Surrogate-model predictions

1. interface between CuPd(110) and MgO(001) (rock salt structure): ML-predicted r²SCAN+rVV10 (remark: this method failed a lab check: a work of adhesion's change between two substrates) work of separation W_sep 1 J/m²
2. Cmcm Zr3AlN(001) on P213 RhSi(111): ML-predicted r²SCAN+rVV10 work of separation W_sep 4.2 J/m²
3. cubic ScSb(100) on tetragonal BiOF(001): ML-predicted r²SCAN+rVV10 (remark: this method failed a lab check: work of separation) work of separation W_sep 0.7 J/m²
4. P4/mmm CuAu(101) on R-3m Y2C(0001): ML-predicted r²SCAN+rVV10 work of separation W_sep 3.1 J/m²
5. Pm-3m TiIr3(110) on P63mc BeO(10-10): ML-predicted r²SCAN+rVV10 (remark: this method failed a lab check: work of separation) work of separation W_sep 1.2 J/m²
6. cubic Rb2Se(111) on cubic Ge(100): ML-predicted r²SCAN+rVV10 work of separation W_sep 0.5 J/m²
7. P21/c MoO2(100) on Pm-3m ThTe(111): ML-predicted r²SCAN+rVV10 work of separation W_sep 2.8 J/m²
8. inverse perovskite Ti3AlN(110) on body-centered cubic Li(100): ML-predicted r²SCAN+rVV10 work of separation W_sep 2.1 J/m²
9. monoclinic Lu2WO6(101) on orthorhombic MgSiN2(010): ML-predicted r²SCAN+rVV10 work of separation W_sep 2.1 J/m²
10. hexagonal Nb2GaC(10-10) on rhombohedral YOF(0001): ML-predicted r²SCAN+rVV10 (remark: this method failed a lab check: work of separation) work of separation W_sep 0.7 J/m²
11. tetragonal AlInP2(100) [zincblende (110)] on orthorhombic Ag5SbS4(010): ML-predicted r²SCAN+rVV10 work of separation W_sep 0.9 J/m²
12. TaN(10-11) [P-62m] on tetragonal CuMnAs(001): ML-predicted r²SCAN+rVV10 work of separation W_sep 2.7 J/m²